Properties predicted by machine learning for materials that may not exist (not calculations):

compound & symmetry & system & functional & remark & result \\
\hline
zirconium iron gallium germanide ZrFeGa$_4$Ge & P4/mmm & - & ML-r2SCAN meta-GGA & - & predicted band gap 0.00 eV \\
calcium thulium telluride CaTm$_2$Te$_4$ & P2/m & - & ML-r2SCAN meta-GGA & - & bulk modulus 34.7 GPa \\
Hf-V-Al-Re compound Hf$_3$V$_4$Al$_4$Re & P2$_1$3 & - & ML-r2SCAN meta-GGA & - & energy of formation -0.31 eV per atom \\
Sb (0001) on a Mo$_5$Si$_3$ (101) substrate & - & - & ML-r2SCAN+rVV10 & this method failed a lab check & work of separation 1.73 J/m² \\
Na$_{0.5}$K$_{0.5}$NbO$_3$–Pb$_{0.5}$Ba$_{0.5}$TiO$_3$ heterointerface, coherently strained to (001)-oriented NaSbO$_3$ & - & - & an ML model of a dielectric-dependent hybrid + SOC & this method failed a lab check & electron barrier from the first layer into the second 0.39 eV \\
W2MoReC4 & Amm2 & (100) surface & ML-DFT (PBEsol) & - & work function 4.83 eV \\
Sr-La-Sn compound SrLa$_2$Sn$_9$ & P4/mmm & - & ML-r2SCAN meta-GGA & - & plasma frequency 5.87 eV \\
Lu$_2$SiS & Pm & - & ML-r2SCAN meta-GGA & - & shear modulus 62 GPa \\
a-In–Ge–As–Se (21 at.% In, 7 at.% Ge, 6 at.% As and 66 at.% Se) & - & - & ML-r2SCAN+rVV10 & a learned potential made the glass & formation energy -0.34 eV/atom \\
film of largely disordered La$_3$Ru on Al$_2$O$_3$ & - & - & ML-r2SCAN meta-GGA & a learned potential made the glass & unrelaxed work of separation 3.56 J/m² \\
NaCu$_2$PO$_4$ & Pmn2$_1$ & - & ML-r2SCAN meta-GGA & - & mean linear thermal expansion at 300 K 16.2 ppm/K \\
rubidium potassium sulfide RbKS & Pnma & vacancy on the Rb sublattice (V$_{Rb}$), growth conditions giving the lowest defect formation energy & ML-r2SCAN with HSE06 band edges & further charges may be stable & formation energy with Fermi level in mid gap 0.17 eV \\
sodium alanate & P2$_1$/c & - & ML-r2SCAN meta-GGA & without LO-TO splitting & top optical phonon 1930 cm⁻¹ \\
MgCrV(PS$_4$)$_2$F$_2$ & P-1 & - & ML-r2SCAN+U & - & energy of formation -1.18 eV per atom \\
Nb$_2$Ge$_{15}$Mo$_4$Rh$_{12}$ & P-1 & - & ML-r2SCAN meta-GGA & - & predicted band gap 0.00 eV \\
TaB on 3C-SiC(110) & - & - & ML-r2SCAN meta-GGA & - & interface energy 2.96 J/m² \\